{"formula": "Ti2RhC", "sg": "R3m", "xc": "ML-DFT (r2SCAN)", "absorption cross section per particle volume (C_abs/V) for a small sphere immersed in water, 700 to 1350 nm [μm²/μm³]": 4.55}
{"formula": "Ni2InP", "sg": "Pbcm", "xc": "ML-DFT (r2SCAN)", "absorption cross section per particle volume (C_abs/V) for a small sphere immersed in water, 700 to 1350 nm [μm²/μm³]": 5.79}
{"formula": "NbInNi2", "sg": "P4/mmm", "xc": "ML-DFT (r2SCAN)", "absorption cross section per particle volume (C_abs/V) for a small sphere immersed in water, 700 to 1350 nm [μm²/μm³]": 5.95}
{"formula": "Ag8Ru", "sg": "I4/mmm", "xc": "ML-DFT (r2SCAN)", "absorption cross section per particle volume (C_abs/V) for a small sphere immersed in water, 700 to 1350 nm [μm²/μm³]": 3.49}
{"formula": "CaZr2Zn2", "sg": "P4/mbm", "xc": "ML-DFT (r2SCAN)", "absorption cross section per particle volume (C_abs/V) for a small sphere immersed in water, 700 to 1350 nm [μm²/μm³]": 5.22}
{"formula": "Ca2Y4AlCuNi2", "sg": "Cm", "xc": "ML-DFT (r2SCAN)", "absorption cross section per particle volume (C_abs/V) for a small sphere immersed in water, 700 to 1350 nm [μm²/μm³]": 6.15}
{"formula": "La2GaAl5", "sg": "Amm2", "xc": "ML-DFT (r2SCAN)", "absorption cross section per particle volume (C_abs/V) for a small sphere immersed in water, 700 to 1350 nm [μm²/μm³]": 3.46}
{"formula": "YPt6Ge", "sg": "P4/mmm", "xc": "ML-DFT (r2SCAN)", "absorption cross section per particle volume (C_abs/V) for a small sphere immersed in water, 700 to 1350 nm [μm²/μm³]": 3.49}
{"formula": "Sr2Au3ZnGa4", "sg": "P-4m2", "xc": "ML-DFT (r2SCAN)", "absorption cross section per particle volume (C_abs/V) for a small sphere immersed in water, 700 to 1350 nm [μm²/μm³]": 5.25}
{"formula": "La5Pb3Te", "sg": "P63/mcm", "xc": "ML-DFT (r2SCAN)", "absorption cross section per particle volume (C_abs/V) for a small sphere immersed in water, 700 to 1350 nm [μm²/μm³]": 5.05}
{"formula": "Hf3V3Ga2", "sg": "I4/mmm", "xc": "ML-DFT (r2SCAN)", "absorption cross section per particle volume (C_abs/V) for a small sphere immersed in water, 700 to 1350 nm [μm²/μm³]": 4.36}
{"formula": "ScPtAl2", "sg": "Cmcm", "xc": "ML-DFT (r2SCAN)", "absorption cross section per particle volume (C_abs/V) for a small sphere immersed in water, 700 to 1350 nm [μm²/μm³]": 5.07}